Approximate values: calculated results with some random noise added.

The approximate r²SCAN (Ansatz, on a learned potential's structure, mesh ang: 32) result for the segregation energy per defect of a Σ9(114) grain boundary in Cu with O at interstitial site 1 is -0.6 eV.
We report the approximate DFT-r2SCAN shift of the band offsets (Si0.5Ge0.5 less Si) for O as an interstitial at the interface of Si0.5Ge0.5 on Si(001) (1.69×10¹⁴ per cm²) (remark: the alloy is an ordered stand-in) as about 0.1 eV.
According to approximate r²SCAN+rVV10 with HSE06 band edges, the hole barrier for a tetragonal Hf5Te4(110) contact to TiO2(100) [P4_2/mnm] (remark: this method failed a lab check: a barrier's change between two metals on one substrate) equals about 3.04 eV.
The approximate DFT-r2SCAN energy relative to the main interface site (in place of Ga, in the third atomic layer of GaAs) for Mg in place of Ga or In at the interface of In0.25Ga0.75As on GaAs(001) (1.56×10¹⁴ per cm²) is 0.20 eV.
The segregation energy (from the interior of Ge) obtained with approximate DFT-r2SCAN for S in place of Ge or Si at the interface of Si0.5Ge0.5 on Ge(001) (0.78×10¹⁴ per cm²) (remark: the alloy is an ordered stand-in) is about -0.20 eV.
Entry for Mg on C's site next to interstitial H in C (Fd-3m): approximate DFT-HSE06 transition level above valence band (+1/0) = 1.6 eV.
As for Ta incorporated on the Hf sublattice paired with C incorporated on the O sublattice (Ta_Hf–C_O) in orthorhombic hafnium oxide HfO2 (Pca2_1, No. 29), the lowest energy found relative to the nearest pair (charge -1, 4.0 Å apart) with approximate DFT-r2SCAN comes out at 0.9 eV.
Checked the approximate DFT-HSE06 binding energy (positive if they attract) (between neutral defects) for interstitial H paired with As incorporated on the Si sublattice (H_i–As_Si) in 4H-CSi (P6_3mc, No. 186) and got about 2.22 eV.
The approximate r²SCAN+rVV10 with HSE06 band edges functional places the conduction offset (film less substrate) for the orthorhombic InVO4(010)/rhombohedral MgAl2Se4(0001) heterojunction at about -0.46 eV.
The approximate DFT-HSE06 number for the binding energy (positive if they attract) (between neutral defects) of a substitutional P dopant paired with a substitutional Bi dopant (P_Ge–Bi_Ge) in Ge is 0.8 eV.
Approximate r²SCAN+rVV10 predicts the work of separation for Pm-3m LiTl(100) on Fm-3m ThN(100) to be 1.3 J/m².
If approximate DFT-r2SCAN is used for V_O-mediated S_O diffusion in β-Ga2O3 (C2/m, No. 12, charge state +2), the resulting upper bound on the migration barrier (within the (1 0 0) plane) is about 3.02 eV.
